Q: What does ML-evGW0 give for KLaRuH6 (F-43m)?
A: The predicted energy band gap is 4.12 eV.

Task: estimate the ML-DFT-HSE06 result for CaAl8Ga4O19 (Cm).
Answer: predicted energy band gap 5.44 eV